# Predictions of a model fitted to DFT for materials that may not exist (not simulated directly)

compound  space group  theory  polaron binding energy for electrons [meV]
YBi2O4I  P4/mmm  ML-DFT-r2SCAN  50
GaBiTeSO  P-1  ML-r2SCAN+rVV10 and r2SCAN  29